ML-r2SCAN with HSE06 band edges gives PtBi2/3C-SiC(110) (remark: this method failed a lab check) a Schottky barrier height for electrons of 0.7 eV.
ML-r2SCAN meta-GGA predicts that amorphous Si79Fe15Ca6 oxynitride with 25% N (remark: a learned potential made the glass) has a zero-frequency dielectric constant of 6.4.
ML-r2SCAN meta-GGA gives Mo2NiSi2 (C2) a ρ(300 K) of 84 μΩ·cm.
ML-r2SCAN meta-GGA gives amorphous Se54Ta35Sc11 oxynitride with 30% N (remark: a learned potential made the glass) a ΔE_f of -1.9 eV atom⁻¹.